Machine-learning estimates, not calculations

rhombohedral LaCuO3 (11-20)/orthorhombic Cu2SnTe3 (010) junction | estimated r2SCAN+rVV10 | work of separation 0.82 J/m^2
Pm-3m NdHg(100) on I4/mmm Sr4As2O(001) | estimated r2SCAN+rVV10 (remark: this method failed a lab check: work of separation) | work of separation 1.06 J/m^2
tungsten (110) [Pm-3n]/cubic neodymium nitride (100) junction | estimated r2SCAN+rVV10 (remark: this method failed a lab check: work of separation) | work of separation 2.57 J/m^2
cubic barium oxide (100)/orthorhombic platinum tetrafluoride (010) junction | estimated r2SCAN+rVV10 | work of separation 1.45 J/m^2
hexagonal tungsten carbide (10-11)/cubic Sr3SnO (100) junction | estimated r2SCAN+rVV10 | work of separation 1.96 J/m^2
I-42m Cu2ZnSiTe4(103) on F-43m SiC(111)A | estimated r2SCAN+rVV10 | work of separation 1.85 J/m^2
hexagonal PtSn (10-10)/hexagonal vanadium diboride (10-12) junction | estimated r2SCAN+rVV10 | work of separation 2.48 J/m^2
Cmcm DyCl3(021) on R-3m YOF(0001) | estimated r2SCAN+rVV10 | work of separation 0.3 J/m^2
cubic beryllium sulfide (110)/cubic lithium zinc phosphide (110) junction | estimated r2SCAN+rVV10 | work of separation 0.32 J/m^2
tantalum nitride (10-11) [P-62m]/hexagonal Nb5N6 (10-10) junction | estimated r2SCAN+rVV10 | work of separation 3.66 J/m^2
Cmcm Zr3AlN(021) on P63/mmc Ru(0001) | estimated r2SCAN+rVV10 | work of separation 4.82 J/m^2
Fm-3m TaC(100) on Fm-3m HgPo(100) | estimated r2SCAN+rVV10 | work of separation 1.46 J/m^2